Machine-learning estimates, not calculations

We ran estimated HSE06 on the Ca-on-Si substitution adjacent to C on the Si sublattice in α-quartz SiO2 and found that its binding energy, neutral complex from neutral partners is 1.72 eV.

When a nearest-neighbor pair of an O_N substitution and Hf at a Ga site in wurtzite GaN (P63mc) is calculated with ML-HSE06 (remark: shallow levels aren't counted), the ε(+2/0) − E_V is 3.06 eV.